{"compound": "Pd(111)/PrOI(001)", "method": "ML-r2SCAN+rVV10 with HSE06 band edges", "remark": "this method failed a lab check; 4f levels left out", "electron barrier [eV]": 1.7}
{"compound": "amorphous hafnium titanium yttrium oxide (Ti/(Hf+Ti+Y) = 0.4, Y/(Hf+Ti+Y) = 0.15)", "method": "ML-r2SCAN+rVV10", "remark": "a learned potential made the glass", "Young's modulus [GPa]": 133}
{"compound": "Mo alloyed with H (T = 700 K)", "method": "ML-r2SCAN", "free energy of segregation to grain boundaries [eV]": -0.8}
{"compound": "LaPt5 on Si(111)", "method": "ML-r2SCAN with HSE06 band edges", "remark": "this method failed a lab check", "electron barrier [eV]": 0.7}
{"compound": "Rh alloyed with Br (T = 800 K)", "method": "ML-r2SCAN", "free energy of segregation to grain boundaries [eV]": -1.4}
{"compound": "SiGe(110)/GdSi2 interface", "method": "ML-r2SCAN", "interface energy [J/m²]": 0.6}
{"compound": "a-Si–Sb–Te–Se (14 at.% Si, 10 at.% Sb, 53 at.% Te and 23 at.% Se)", "method": "ML-HSE06", "remark": "a learned potential made the glass", "predicted gap without tail states [eV]": 1.6}
{"compound": "Mg6CoO7", "space_group": "No. 148", "method": "ML-r2SCAN, quasi-harmonic to first order", "mean linear thermal expansion at 300 K by r2SCAN [10⁻⁶/K]": 11}
{"compound": "BaMg2Sb2(10-11) with a LaRhO3(001) overlayer", "method": "ML-r2SCAN+rVV10 with HSE06 band edges", "valence offset (film less substrate) [eV]": -1.2}
{"compound": "CrNi8", "space_group": "No. 148", "method": "ML-r2SCAN", "bulk modulus [GPa]": 207}
{"compound": "BeLu2O4", "space_group": "No. 135", "method": "ML-r2SCAN+rVV10", "bulk modulus [GPa]": 169}
{"compound": "Al(111) on a KTaO3(110) substrate", "method": "ML-r2SCAN+rVV10 with HSE06 band edges", "electron barrier [eV]": -0.6}